Machine-learning estimates, not calculations

Within surrogate r2SCAN+rVV10, Al(111) (Fm-3m) on top of TaC(100) (Fm-3m) is found to have a work of separation of 1.65 J/m². Within surrogate r2SCAN+rVV10, Ni3Si(100) (Pm-3m) on top of PtTe2(0001) (P-3m1) is found to have a work of separation of 2.36 J/m². Within surrogate r2SCAN+rVV10, PtS(110) (P4_2/mmc) on top of ZnFe2O4(111) (Fd-3m) is found to have a work of separation of 1.4 J/m². Within surrogate r2SCAN+rVV10, CaSnO3(10-14) (R-3) on top of Si3Ge(110) (P-4m2) [diamond structure (100)] is found to have a work of separation of 1.54 J/m². Within surrogate r2SCAN+rVV10, P4/nmm InBi(102) on Fm-3m Al(111) is found to have a work of separation of 0.75 J/m². HfTe3(001) (P2_1/m) on top of LaTe(100) (Fm-3m) was studied in surrogate r2SCAN+rVV10, where its work of separation equals 1.28 J/m². Within surrogate r2SCAN+rVV10, FePt(001) (P4/mmm) on top of WS2(0001) (P6_3/mmc) (remark: this method failed a lab check: work of separation) is found to have a work of separation of 1.61 J/m². AlP(110) (F-43m) on top of SiS2(010) (Ibam) was studied in surrogate r2SCAN+rVV10, where its work of separation equals 0.19 J/m². Pd13Te3(111) (Fd-3m) on top of PtSn2(111) (Fm-3m) was studied in surrogate r2SCAN+rVV10, where its work of separation equals 2.59 J/m². SrSn(001) (Cmcm) on top of C(0001) (P6_3/mmc) was studied in surrogate r2SCAN+rVV10, where its work of separation equals 0.32 J/m². Within surrogate r2SCAN+rVV10, Po(100) (Pm-3m) on top of HfIr3(111) (Pm-3m) is found to have a work of separation of 2.22 J/m². Within surrogate r2SCAN+rVV10, P6/mmm LaGa2(0001) on Fm-3m SrSe(100) (remark: this method failed a lab check: work of separation) is found to have a work of separation of 0.76 J/m². Tc(0001) (P6_3/mmc) on top of CuSe2(001) (Pnnm) was studied in surrogate r2SCAN+rVV10, where its work of separation equals 3.27 J/m². Within surrogate r2SCAN+rVV10, PdCu3(100) (Pm-3m) on top of PtP2(100) (Pa-3) (remark: this method failed a lab check: work of separation) is found to have a work of separation of 2.86 J/m². the Co(0001)–Pd2Si(10−11) interface was studied in surrogate r2SCAN+rVV10 (remark: this method has passed no lab check, and failed one on pairs that react), where its work of separation equals 2.98 J/m². the Ca(111)–SnO2(101) interface was studied in surrogate r2SCAN+rVV10 (remark: this method failed a lab check: a work of adhesion's change between two substrates), where its work of separation equals 4.07 J/m². Within surrogate r2SCAN+rVV10, NbP(001) (I4_1md) on top of TiSe(10-10) (P6_3/mmc) is found to have a work of separation of 3.03 J/m². TmIn3(100) (Pm-3m) on top of TiSi(001) (Pnma) was studied in surrogate r2SCAN+rVV10, where its work of separation equals 2.18 J/m². Co2FeAl(111) (Fm-3m) on top of Fe3Al2Si4(021) (Cmcm) was studied in surrogate r2SCAN+rVV10, where its work of separation equals 4.42 J/m². Within surrogate r2SCAN+rVV10, P42/mnm MoO2(100) on Fm-3m PtIn2(111) is found to have a work of separation of 0.87 J/m². CuI(110) (F-43m) on top of RbSmS2(10-14) (R-3m) was studied in surrogate r2SCAN+rVV10, where its work of separation equals 0.51 J/m². Within surrogate r2SCAN+rVV10, Mo3Ge(110) (Pm-3n) on top of LaPd3(110) (Pm-3m) is found to have a work of separation of 3.76 J/m². Within surrogate r2SCAN+rVV10, BaNbO3(110) (Pm-3m) on top of Cu2O(110) (Pn-3m) (remark: this method failed a lab check: work of separation) is found to have a work of separation of 1.4 J/m². Within surrogate r2SCAN+rVV10, BN(100) (F-43m) on top of BeSe(100) (F-43m) is found to have a work of separation of 2.62 J/m². Within surrogate r2SCAN+rVV10, PdGe(011) (Pnma) on top of Ru(10-10) (P6_3/mmc) is found to have a work of separation of 3.42 J/m². Ir(110) (Fm-3m) on top of Cu3Al(001) (Pmmn) was studied in surrogate r2SCAN+rVV10, where its work of separation equals 4.4 J/m². Ti2N(110) (P4_2/mnm) on top of ThSiO4(100) (I4_1/amd) was studied in surrogate r2SCAN+rVV10 (remark: this method failed a lab check: work of separation), where its work of separation equals 1.93 J/m². ZrOS(110) (P2_13) on top of RuSi(110) (P2_13) was studied in surrogate r2SCAN+rVV10, where its work of separation equals 1.37 J/m². NiS(02-21) (R3m) on top of Hf(0001) (P6_3/mmc) was studied in surrogate r2SCAN+rVV10, where its work of separation equals 4 J/m². Fd-3m LuIr2(100) on Fm-3m Au(111) was studied in surrogate r2SCAN+rVV10, where its work of separation equals 2.98 J/m². MgAu(110) (Pm-3m) on top of PbI2(0001) (P6_3mc) was studied in surrogate r2SCAN+rVV10 (remark: this method failed a lab check: work of separation), where its work of separation equals 0.28 J/m². Within surrogate r2SCAN+rVV10, Nb3Te(111) (Pm-3n) on top of Ti2O(0001) (P-3m1) is found to have a work of separation of 4.07 J/m².